Machine-learning estimates, not calculations

With estimated r²SCAN+rVV10, we obtain for cubic Mo3Ga(100) deposited on tetragonal NiF2(100) (remark: this method failed a lab check: work of separation) an interface separation energy of 1 J/m2.
With estimated r²SCAN+rVV10, we obtain for cubic TaC(100) deposited on hexagonal FeSn(0001) an interface separation energy of 3 J/m2.
Calculations on Li(110) deposited on rutile-structured SiO2(110) with estimated r²SCAN+rVV10 (remark: this method failed a lab check: a work of adhesion's change between two substrates) yield a work of interfacial separation per unit area of 1.6 J/m2.
With estimated r²SCAN+rVV10, we obtain for cubic PbTe(110) deposited on tetragonal SnO2(100) an interface separation energy of 0.9 J/m2.
With estimated r²SCAN+rVV10, we obtain for A15 Nb3Te(111) deposited on trigonal Sm2O2S(0001) (remark: this method failed a lab check: work of separation) an interface separation energy of 2 J/m2.
With estimated r²SCAN+rVV10, we obtain for Cmcm YGe3(021) on R-3m LiPb(10-11) an interface separation energy of 1.3 J/m2.
With estimated r²SCAN+rVV10, we obtain for tetragonal TaTe4(100) deposited on FeB-type ZrGe(001) an interface separation energy of 0.9 J/m2.
With estimated r²SCAN+rVV10, we obtain for Fd-3m Bi2Ru2O7(100) on P42/mnm TaO2(110) an interface separation energy of 2 J/m2.
With estimated r²SCAN+rVV10, we obtain for β-Mn-type Mo3Al2C(100) deposited on orthorhombic Cs2P3(001) (remark: this method failed a lab check: work of separation) an interface separation energy of 0.6 J/m2.
With estimated r²SCAN+rVV10, we obtain for P63/mcm Y5Si3(0001) on Im-3m Ta(111) an interface separation energy of 3.9 J/m2.
With estimated r²SCAN+rVV10, we obtain for cubic LaNi2(110) deposited on chalcopyrite CuInTe2(110) (remark: this method failed a lab check: work of separation) an interface separation energy of 1.9 J/m2.
Calculations on P-3m1 PtTe2(0001) on Fm-3m CoO(100) with estimated r²SCAN+rVV10 (remark: this method failed a lab check: work of separation) yield an interface separation energy of 0.7 J/m2.
Calculations on orthorhombic CuTe(001) deposited on hexagonal Ti(10-11) with estimated r²SCAN+rVV10 yield an interface separation energy of 2.2 J/m2.
Calculations on Cu3Au(111) on KCl(110) (rock salt structure) with estimated r²SCAN+rVV10 (remark: this method failed a lab check: a work of adhesion's change between two substrates) yield a work of interfacial separation per unit area of 0.5 J/m2.
With estimated r²SCAN+rVV10, we obtain for trigonal Ta2C(0001) deposited on C15 ScNi2(111) an interface separation energy of 5.2 J/m2.
With estimated r²SCAN+rVV10, we obtain for Fm-3m Cu(111) on P213 FeSi(110) (remark: this method failed a lab check: work of separation) an interface separation energy of 3.3 J/m2.